Compound, Space group, Case, Theory, VBM depth below vacuum [eV]
MgTeO₄, P2/c, "(010) facet, from the bulk band edges", ML-HSE06, 8.51